Task: estimate the ML-r2SCAN result for the SnFe₉(101) surface in I4₁/a.
Answer: surface energy σ 2.04 J/m²